Estimated by a model fitted to DFT

We ran ML-r2SCAN+rVV10 on the ZrIr3(111)/Ba2PCl(0001) interface (remark: this method failed a lab check: work of separation) and found that its work per unit area to separate the interface into two free surfaces is 0.75 J m-2.

When the InGaSb2(112) [zincblende (110)]/Ba3P4(100) interface is calculated with ML-r2SCAN+rVV10, the work per unit area to separate the interface into two free surfaces is 0.82 J m-2.

When the TiB2(10-12)/LaMg(110) interface is calculated with ML-r2SCAN+rVV10, the work per unit area to separate the interface into two free surfaces is 3.06 J m-2.

We ran ML-r2SCAN+rVV10 on the Ta2GaC(0001)/NiTe2(0001) interface and found that its work per unit area to separate the interface into two free surfaces is 2.61 J m-2.

When the Ni3Sn4(100)/Pd7Se4(110) interface is calculated with ML-r2SCAN+rVV10, the work per unit area to separate the interface into two free surfaces is 2.91 J m-2.

We ran ML-r2SCAN+rVV10 on Imma BaAg2(011) on F-43m BP(110) (remark: this method failed a lab check: work of separation) and found that its work per unit area to separate the interface into two free surfaces is 1.26 J m-2.

When Fm-3m BaO(100) on Pnma GaO2H(100) is calculated with ML-r2SCAN+rVV10, the work per unit area to separate the interface into two free surfaces is 0.83 J m-2.

When Fm-3m Cu(110) on Pnma HfSi(210) is calculated with ML-r2SCAN+rVV10, the work per unit area to separate the interface into two free surfaces is 2.77 J m-2.